Estimates, from a fitted model

# ML-estimated lattice constant c [angstroms]; ML-estimated formation enthalpy [eV/atom]
rhombohedral Li₃Ge₂ (R-3m), 19.42 -0.32
CaCl2S2 (I4/mmm), 12.15 -1.51
tetragonal B₂POs₅ (I4/mcm), 8.04 -0.16
rhombohedral Ga₄HgSb₄Te (R3m), 41.81 -0.21
CeSePd (P-62m), 5.63 -1.42
tetragonal FeSeClO₄ (P4/nmm), 11.61 -1.06
SbF5 (P63/mmc), 7.43 -2.26
EuCrSeF (P4/nmm), 10.13 -2.27
tetragonal MgGe₄Ru (I4/mcm), 8.83 -0.23
rhombohedral Mn₃KRuO₆ (R-3c), 12.38 -1.82
Cd2.8In0.2As2 (I41/acd), 17.97 -0.13
tetragonal BaY₂MnS₅ (I4/mcm), 13.18 -2.10
hexagonal Gd₀.₉Ru₀.₁Fe₅ (P6/mmm), 4.272 -0.05
tetragonal Ce₂InPd₂ (P4/mbm), 3.742 -0.81
hexagonal LiMg₂H₇Pd (P6₃/mmc), 8.42 -0.28
rhombohedral EuFe₃B₄O₁₂ (R32), 8.07 -2.45